## cubic RbI(110) on a γ-Ca2GeO4(010) substrate
ML-r2SCAN+rVV10 with HSE06 band edges results
VBO (RbI relative to Ca2GeO4): 0.76 eV

## ScB2–Ge(110) interface
ML-r2SCAN with HSE06 band edges results
remark: this method failed a lab check
n-type SBH: 0.50 eV

## Ca2(O2)F2 [C2/c], 300 K
ML-r²SCAN results
κ_L (isotopically pure): 7.9 W/m·K

## vanadium manganese aluminum boride VMnAlB2 [Amm2]
ML-r²SCAN results
ρ(300 K): 31.7 μΩ cm

## Ga0.8Hf0.2O1.6 deposited on WSe2 monolayer
ML-r2SCAN with hybrid band edges results
remark: a learned potential made the glass; this method failed a lab check
electron barrier height: -0.14 eV

## Al2TiRuO6 [P21/c], (11-2) surface
ML-r²SCAN results
ionization potential: 5.11 eV

## ZrGe2–BAs(001) interface
ML-r²SCAN results
interface energy E_int: 0.54 J/m2

## SrCdSiS4 [Pnn2]
ML-r2SCAN+rVV10 results
formation energy per atom: -1.32 eV per atom

## intermetallic TiNi6In [P4/mmm]
ML-r²SCAN results
modulus of rigidity: 88 GPa

## bismuth molybdenum oxide Bi14Mo5O36 [C2]
ML-HSE results
predicted E_gap: 3.62 eV

## La3In on AlGaN2(0001)
ML-r2SCAN with HSE06 band edges results
remark: this method failed a lab check
n-type SBH: 0.89 eV

## RbZn4AsP2 [P4/mmm], Zn/Rb site exchange, charge: 0
ML-r2SCAN+rVV10 results
E_f (close antisite pair): 3.15 eV

## Zr3Cu on amorphous ZrO2 with 7 O/nm² between them
ML-r²SCAN results
remark: a learned potential made the glass; this method failed a lab check
effective work function: 3.62 eV

## intermetallic Hf3W2Co [P4/mmm]
ML-r²SCAN results
formation energy per atom: -0.05 eV per atom

## BaTiO3/LaSc0.75Ga0.25O3 heterojunction on a (001) PrScO3 substrate
an ML model of a dielectric-dependent hybrid+SOC results
remark: this method failed a lab check
CBO (LaGa0.25Sc0.75O3 relative to BaTiO3): 2.92 eV

## rhodium iridium germanide Rh2IrGe [Fm-3m], Rh/Ir site exchange, charge: 0
ML-r²SCAN results
E_f (close antisite pair): -0.11 eV